# ML estimates

* single-layer MoSSe (S side down) supported on TiN(100): ML-r²SCAN+rVV10 with HSE06 band edges (remark: this method failed a lab check) n-type Schottky barrier 0.14 eV
* single-layer GaS supported on Ag(111): ML-r²SCAN+rVV10 with HSE06 band edges (remark: this method failed a lab check) n-type Schottky barrier 0.46 eV